Surrogate-model predictions for known or invented materials:

ML-r2SCAN predicts that monoclinic Ca₈La₆Al₉Au₈ [C2/m] has an elastic constant (C11) of 87 GPa.
ML-r2SCAN gives trigonal Zn₄Sb₂O₉ [P3̄c1] (evaluated at temperature T = 300 K) a median lifetime (heat carriers) of 10.2 ps.
ML-r2SCAN gives Cs4Co2BiH9 [Pnma] a transverse sound speed of 1.33 km/s.
ML-r2SCAN shifted to the HSE06 gap predicts that orthorhombic BaSr₂Ca₆O₉ [Pmma] has an onset of direct absorption at 1 per μm of 4.81 eV.